Estimated by a model fitted to DFT

We ran ML-estimated r2SCAN+rVV10 on P-6m2 NbN(10-10) on Pm-3m YPt3(111) and found that its W_sep is 2.33 J m⁻².
We ran ML-estimated r2SCAN+rVV10 on IrSi(011) (Pnma) with a Pd₇Se₂(001) (P2₁/c) overlayer and found that its W_sep is 2.81 J m⁻².
We ran ML-estimated r2SCAN+rVV10 on Al3Sc(111) on Si-ended V3Si(111) (A15 structure) (remark: this method has passed no lab check, and failed one on pairs that react) and found that its W_sep is 2.88 J m⁻².
When ZrTe₂(0001) (P3̄m1) with a Zr(0001) (P6₃/mmc) overlayer is calculated with ML-estimated r2SCAN+rVV10, the W_sep is 1.85 J m⁻².
When Cu(001) on Mo-ended Mo3Si(001) (A15 structure) is calculated with ML-estimated r2SCAN+rVV10 (remark: this method has passed no lab check, and failed one on pairs that react), the W_sep is 3.66 J m⁻².
When Ba₃SnO(111) (Pm3̄m) with a ScSi(001) (Cmcm) overlayer is calculated with ML-estimated r2SCAN+rVV10, the W_sep is 1.46 J m⁻².
We ran ML-estimated r2SCAN+rVV10 on I4/mcm Ta2Ni(110) on Fm-3m Rb2Se(111) (remark: this method failed a lab check: work of separation) and found that its W_sep is 0.9 J m⁻².
We ran ML-estimated r2SCAN+rVV10 on As₂Te₃(001) (C2/m) with a PdCu₃(100) (Pm3̄m) overlayer (remark: this method failed a lab check: work of separation) and found that its W_sep is 1.66 J m⁻².
We ran ML-estimated r2SCAN+rVV10 on InSe(0001) (P6₃/mmc) with a KYS₂(0001) (R3̄m) overlayer and found that its W_sep is 0.22 J m⁻².
We ran ML-estimated r2SCAN+rVV10 on Ga₂O₃(0001) (R3̄c) with a K₂O(111) (Fm3̄m) overlayer and found that its W_sep is 0.99 J m⁻².
We ran ML-estimated r2SCAN+rVV10 on Pt₂Si(112) (I4/mmm) with a VN(100) (Fm3̄m) overlayer and found that its W_sep is 1.61 J m⁻².
When Co₂Al₉(001) (P2₁/c) with a V₃B₄(110) (Immm) overlayer is calculated with ML-estimated r2SCAN+rVV10, the W_sep is 3.73 J m⁻².
When AgLaOS(102) (P4/nmm) with a LaYO₃(001) (Pnma) overlayer is calculated with ML-estimated r2SCAN+rVV10, the W_sep is 1.03 J m⁻².
We ran ML-estimated r2SCAN+rVV10 on CoAl(110) in contact with ZrO₂(001) (baddeleyite structure) (remark: this method failed a lab check: a work of adhesion's change between two substrates) and found that its W_sep is 1.58 J m⁻².
When GdNbO₄(110) (C2/c) with a Ta₅B₆(010) (Cmmm) overlayer is calculated with ML-estimated r2SCAN+rVV10 (remark: this method failed a lab check: work of separation), the W_sep is 1.21 J m⁻².
When TaNi₃(010) (Pmmn) with a WP₂(010) (Cmc2₁) overlayer is calculated with ML-estimated r2SCAN+rVV10, the W_sep is 3.91 J m⁻².
When I4/mcm CuAl2(211) on Pm-3m HoTl(100) is calculated with ML-estimated r2SCAN+rVV10, the W_sep is 2.71 J m⁻².
When KMgH₃(110) (Pm3̄m) with a ZrGeTe₄(010) (Cmc2₁) overlayer is calculated with ML-estimated r2SCAN+rVV10, the W_sep is 0.5 J m⁻².
When VNi₃(001) (I4/mmm) with a CrB₄(101) (Pnnm) overlayer is calculated with ML-estimated r2SCAN+rVV10, the W_sep is 4.82 J m⁻².
We ran ML-estimated r2SCAN+rVV10 on GaP(110) (F4̄3m) with a BaF₂(111) (Fm3̄m) overlayer and found that its W_sep is 0.63 J m⁻².
We ran ML-estimated r2SCAN+rVV10 on NbIr₃(111) (Pm3̄m) with a Rh(100) (Fm3̄m) overlayer and found that its W_sep is 5.32 J m⁻².
When CaCd₂As₂(0001) (P3̄m1) with a PdCu₃(111) (Pm3̄m) overlayer is calculated with ML-estimated r2SCAN+rVV10 (remark: this method failed a lab check: work of separation), the W_sep is 1.57 J m⁻².
When Pt(001) in contact with PtSi(210) (MnP type) is calculated with ML-estimated r2SCAN+rVV10 (remark: this method has passed no lab check, and failed one on pairs that react), the W_sep is 3.67 J m⁻².
When ZnS(110) (F4̄3m) with an AgScO₂(0001) (R3̄m) overlayer is calculated with ML-estimated r2SCAN+rVV10, the W_sep is 0.9 J m⁻².
When ZnAl₂Se₄(001) (I4̄) with a MoC(101̄0) (P6̄m2) overlayer is calculated with ML-estimated r2SCAN+rVV10 (remark: this method failed a lab check: work of separation), the W_sep is 0.96 J m⁻².
We ran ML-estimated r2SCAN+rVV10 on Fm-3m NaCl(110) on Cmce Bi2TeO6(010) and found that its W_sep is 0.69 J m⁻².
We ran ML-estimated r2SCAN+rVV10 on Pt(111) in contact with Ti-terminated Ti₃AlC₂(0001) (312 MAX type) (remark: this method has passed no lab check, and failed one on pairs that react) and found that its W_sep is 6.14 J m⁻².
When LaCrO₃(100) (Pnma) with a Li₂S(110) (Fm3̄m) overlayer is calculated with ML-estimated r2SCAN+rVV10, the W_sep is 1.68 J m⁻².
We ran ML-estimated r2SCAN+rVV10 on YSi(010) (Cmcm) with a LuPd(110) (Pm3̄m) overlayer and found that its W_sep is 1.71 J m⁻².
We ran ML-estimated r2SCAN+rVV10 on Im-3m Nb(110) on I222 Ag2BaSnS4(001) (remark: this method failed a lab check: work of separation) and found that its W_sep is 2.73 J m⁻².
When PbSe(111) (Fm3̄m) with an Y₄C₅(010) (Pbam) overlayer is calculated with ML-estimated r2SCAN+rVV10 (remark: this method failed a lab check: work of separation), the W_sep is 1.33 J m⁻².
We ran ML-estimated r2SCAN+rVV10 on CuInTe₂(001) (I4̄2d) with a Fe(110) (Im3̄m) overlayer (remark: this method failed a lab check: work of separation) and found that its W_sep is 1.88 J m⁻².